Properties predicted by machine learning for real and hypothetical materials

[ML-r2SCAN+rVV10] amorphous W85Y15 oxide (remark: a learned potential made the glass): density ρ = 5.4 g/cm³